Values estimated by a neural network for possibly hypothetical materials (not first-principles results)

1. triclinic Ni₃RhIr in P1̄: ML-r2SCAN meta-GGA shear modulus μ 107 GPa
2. hexagonal Ba₂Ti₂ZnN₉ in P6₃/mmc: ML-r2SCAN meta-GGA shear modulus μ 38.0 GPa
3. orthorhombic Ca₄CeSc₂Ni₈As₁₀ in Amm2: ML-r2SCAN meta-GGA shear modulus μ 52 GPa
4. orthorhombic BaScPt₄Si₂ in Amm2: ML-r2SCAN meta-GGA shear modulus μ 39.6 GPa